formula & functional & remark & eWF [eV] \\
\hline
crystalline W₃TiN₄ on a-HfSiO₄, with 7 interfacial O atoms per nm² & ML-DFT (r2SCAN) & a learned potential made the glass; this method failed a lab check & 5.61 \\